Estimates, from a fitted model

# ML-estimated indentation hardness [GPa]; ML-estimated formation enthalpy per atom [eV/atom]; ML-estimated Young's modulus [GPa]; ML-estimated fusion temperature [K]
Na8PtO6: 3.1 -1.47 81 1179
Gd3TaSi3O13: 9 -3.49 179 1950
Ba0.04Yb0.96: 0.28 -0.04 23.7 1071
Ti3Si2Sn: 10 -0.67 207 1825
Ba3MnS9Ta2: 2.7 -1.72 70 1594
CdTi3C: 7.2 -0.51 230 1949
In8MoAs2P8: 4.4 -0.28 79 1186
V1.82Fe0.08Cr0.0595Mo0.0105Mn0.03O3: 13 -2.54 201 1934
GdSc2S4: 3.7 -2.23 109 1818
Mn2Cd11Te13: 0.9 -0.50 36.1 1173
Cs2Au3 (Immm): 0.8 -0.32 29.8 931
Ba0.22Sr0.78Fe1.79Se3: 1.7 -1.02 43.4 1317
MgIrNiPt: 3.6 -0.36 208 1602
Zr2HS: 6.2 -1.23 166 1854
CoC2Mo (P6_3/mmc): 17 -0.05 390 1932
RuN2: 29 0.26 508 1519
AsNbVMoRe: 7.8 -0.39 265 1970
Rh0.98Ni0.1Sn: 6.7 -0.51 176 1549
Ti0.82Mo0.1P0.1Al0.98: 6.2 -0.51 202 1795
Cr2ZrAlC2: 7.5 -0.44 255 2023
Cl2Hg3S1.9Se0.1: 0.49 -0.55 26.7 729
Co2O: 4.6 -0.69 121 1550
Ta0.85W0.15C: 18 -0.64 506 3657
SmIr2B2: 10 -0.71 160 2207